# Estimates from a network trained on simulations for real and hypothetical materials (not calculations)

Calculations on RbP3O8 (space group P-3, #147) (at 300 kelvin) with ML-r²SCAN yield an isotopically pure lattice thermal conductivity of 2.61 W/(m K).
Calculations on HfZr4C5 (space group I4/mmm, #139) with ML-r²SCAN yield a shear modulus of 179 GPa.
With ML-r²SCAN, we obtain for Sr6MnIn3 (space group P21/m, #11) a formation energy of -0.32 eV/atom.
With ML-r²SCAN, we obtain for Y2In (space group P63/mmc) a formation energy of -0.48 eV/atom.